Predictions of a model fitted to DFT.

ML-r2SCAN+rVV10 predicts that orthorhombic NiSi(011)/cubic CdTe(110) (remark: this method failed a lab check) has a work of separation of 0.99 J m-2.
ML-r2SCAN+rVV10 gives Bi6Zr5Mg2Y in P2/m a plasma energy ħω_p of 2.41 eV.
ML-r2SCAN gives Cd2SiAg2Te5 in I-42m a high-frequency dielectric constant ε_∞ (r2SCAN) of 8.8.
ML-revTPSS predicts that CdNi3B2 in C2/m has a K_0 of 195 GPa.
ML-HSE06 gives a (100)-oriented surface of Zn2SrTe3 in Cc (from the bulk band edges) a valence band maximum below the vacuum level of 5.43 eV.
ML-r2SCAN predicts that Rh4Mg in P4/mmm has an estimated E_gap of 0.00 eV.
ML-r2SCAN predicts that a (10-14)-oriented surface of Ga9Al8Ta3Hf7 in R-3m has a specific surface energy of 1.84 J m-2.
ML-r2SCAN predicts that neutral V_Ba in ZnBa2Si2O7 in P-42_1m (barium-rich environment) has a defect formation enthalpy ΔH_f of 10.86 eV.
ML-r2SCAN with hybrid band edges gives the interface between amorphous Si0.7Ta0.3O2.15 and GaSb (remark: a learned potential made the glass; this method failed a lab check) a CBO (barrier for electrons) of 2.33 eV.
ML-r2SCAN+rVV10 gives bismuth boron magnesium oxide glass (Bi0.57B0.22Mg0.21O1.395) (remark: a learned potential made the glass) a density ρ of 6.96 g/cm^3.
ML-r2SCAN+rVV10 gives a (10-1)-oriented surface of Ga2TlAgTe3 in C2/m a specific surface energy of 0.35 J m-2.
ML-r2SCAN+rVV10 predicts that As-Se-Sb-Ge glass (30 at.% Se, 20 at.% Sb and 14 at.% Ge, balance As) (remark: a learned potential made the glass) has a formation energy relative to the pure elements of -0.01 eV atom⁻¹.